film of SnP3 on BAs(001)
functional: ML-r2SCAN
interfacial energy γ: 0.60 J m-2

TiP3N6 (P21212)
functional: ML-r2SCAN+rVV10
bulk modulus K: 152 GPa

Na3MnRh3S8 (No. 166), (11-20) facet
functional: ML-r2SCAN
specific surface energy: 0.73 J m-2

Cs3TaTe4 (Pnma)
functional: ML-r2SCAN+rVV10
bulk modulus K: 13.0 GPa

Mg3Pt4O (No. 4)
functional: ML-r2SCAN
bulk modulus K: 154 GPa

Ca16Y3Bi9F4 (No. 123)
functional: ML-r2SCAN+rVV10
bulk modulus K: 45.9 GPa

amorphous Ge33Sb27Te40
functional: ML-r2SCAN+rVV10
remark: a learned potential made the glass
density ρ: 5.70 g/cm^3

AlBiAsPb3Br3O7 (No. 160)
functional: ML-r2SCAN+rVV10
effective mass of electrons: 0.62 m0

Ge channel with an a-In0.7Ga0.3O1.5 dielectric
functional: ML-r2SCAN with hybrid band edges
remark: a learned potential made the glass; this method failed a lab check
CBO (insulator relative to the semiconductor): -0.60 eV

AlP0.1875Sb0.8125/Al0.125Ga0.875Sb heterojunction grown on InP(001)
functional: ML-HSE06 with spin–orbit coupling
remark: this method failed a lab check
conduction band lineup (second layer measured from the first layer): 0.12 eV

SrCoMnN2 (No. 63)
functional: ML-r2SCAN
predicted E_gap: 0.00 eV

TaGa2Ni6Ge3 (C2/m)
functional: ML-r2SCAN
shear elastic modulus: 66 GPa